Machine-learning estimates, not calculations

Calculations on the As_O-V_O pair in the -1 charge state in TiO2 [P42/mnm] (rutile) with ML-HSE06 yield a migration barrier of 2.7 eV.

Calculations on a single Cl atom replacing O next to a single Be interstitial in monoclinic ZrO2 with ML-predicted HSE06 yield a binding energy with the Fermi level at the conduction band's bottom of 0.46 eV.

With surrogate HSE06, we obtain for a Hf_B substitution paired with an extra, interstitial O atom in h-BN [P63/mmc] a binding energy of the neutral pair of 3.26 eV.

Calculations on substitutional Nb on the Si sublattice diffusing with a Si vacancy carrying total charge +1 in Si (diamond-cubic) with estimated r2SCAN yield an activation energy for migration of 1.89 eV.